orthorhombic FKO6SrV2 (Imma, orthorhombic) / ML-r2SCAN meta-GGA / estimated band gap 2.78 eV
tetragonal HgMg2Se4Zn (I-42m, tetragonal), V_Hg center, at the allowed chemical potentials that minimize its formation energy / ML-r2SCAN+rVV10 with HSE06 band edges (remark: further charges may be stable) / midgap formation energy 1.88 eV
amorphous Ta78Hf16Al6 oxide / ML-r2SCAN with HSE06's shift (remark: a learned potential made the glass; this method failed a lab check) / estimated Tauc band gap 4.74 eV
hexagonal CKO2Ti2(11-20) surface (P63/mmc, hexagonal) / ML-r2SCAN meta-GGA / electron work function 2.32 eV
amorphous Si29.1Mg7.7O57.5N5.7 / ML-r2SCAN meta-GGA (remark: a learned potential made the glass) / estimated bandgap energy with band tails included 3.93 eV
Ca2W3O10 (C2/m) / ML-r2SCAN meta-GGA / G-modulus 73 GPa
Rh(001) on Sr-ended SrMoO3(001) (cubic perovskite structure) / ML-r2SCAN+rVV10 (remark: this method failed a lab check) / ideal work of separation (W_sep) 1.80 J/m²
triclinic F53Gd13Na14 (P1, triclinic) / ML-r2SCAN0 / high-frequency dielectric constant 2.09